Machine-learning estimates, not calculations

We ran surrogate r²SCAN+rVV10 on cubic LaPb3(110)/hexagonal PtSb(10-10) and found that its separation work is 1.3 J m⁻².
We ran surrogate r²SCAN+rVV10 on cubic ceria(110)/tetragonal Ba4Sb2O(101) and found that its separation work is 1 J m⁻².
When titanium disilicide (010) [Fddd]/trigonal platinum diselenide (0001) is calculated with surrogate r²SCAN+rVV10, the separation work is 0.9 J m⁻².
We ran surrogate r²SCAN+rVV10 on rhombohedral PdCoO2(01-15)/rhombohedral PtCoO2(0001) and found that its separation work is 3.7 J m⁻².
When P-3m1 Sc2C(0001) on F-43m InAs(110) is calculated with surrogate r²SCAN+rVV10 (remark: this method failed a lab check: work of separation), the separation work is 2.2 J m⁻².
We ran surrogate r²SCAN+rVV10 on Pnnm NiSb2(010) on C2/m As2Te3(001) (remark: this method failed a lab check: work of separation) and found that its separation work is 0.5 J m⁻².
When cubic thorium monoselenide (100)/tetragonal cadmium tin phosphide (110) is calculated with surrogate r²SCAN+rVV10 (remark: this method failed a lab check: work of separation), the separation work is 1.4 J m⁻².
When orthorhombic zirconium monogermanide (110)/orthorhombic iron monoboride (001) is calculated with surrogate r²SCAN+rVV10, the separation work is 2.5 J m⁻².
We ran surrogate r²SCAN+rVV10 on Amm2 BaTiO3(010) on I-42d CuGaS2(101) and found that its separation work is 1.1 J m⁻².
We ran surrogate r²SCAN+rVV10 on hexagonal ruthenium(0001)/cubic V3Sn(100) and found that its separation work is 4.6 J m⁻².
When P4/mmm MnIr(112) on P4/nmm BiOCl(001) is calculated with surrogate r²SCAN+rVV10 (remark: this method failed a lab check: work of separation), the separation work is 0.7 J m⁻².
We ran surrogate r²SCAN+rVV10 on orthorhombic Pt2Ge3(100)/tetragonal nickel fluoride (110) (remark: this method failed a lab check: work of separation) and found that its separation work is 0.8 J m⁻².
We ran surrogate r²SCAN+rVV10 on orthorhombic ZrPtGe(001)/trigonal CaCd2As2(10-11) (remark: this method failed a lab check: work of separation) and found that its separation work is 1.5 J m⁻².
When cubic niobium monoxide (110)/tetragonal pentatantalum trisilicide (110) is calculated with surrogate r²SCAN+rVV10, the separation work is 2.6 J m⁻².
When hexagonal vanadium diboride (10-12)/rhombohedral RbSmO2(0001) is calculated with surrogate r²SCAN+rVV10 (remark: this method failed a lab check: work of separation), the separation work is 0.6 J m⁻².
We ran surrogate r²SCAN+rVV10 on orthorhombic silver metagermanate (010)/orthorhombic Na2PtO2(011) and found that its separation work is 1 J m⁻².